Estimated by a model fitted to DFT

Within ML-HSE06, substitutional Si on the Hf site and the Ba-on-Hf substitution on neighbouring sites in ferroelectric orthorhombic HfO2 is found to have a binding energy for Ba_Hf(-2) + Si_Hf(0) → Ba_Hf–Si_Hf(-2) of 1.18 eV.
A single Ga atom replacing Al paired with substitutional Re on the Al site at nearest-neighbour distance in α-Al2O3 was studied in ML-predicted HSE06, where its reaction energy gain for Ga_Al(0) + Re_Al(-2) → Ga_Al–Re_Al(-2) equals 0.51 eV.
Within ML-predicted HSE06, F on C's site next to Sb on Si's site in 4H-SiC is found to have a binding energy of the pair in charge state +1 of 1.73 eV.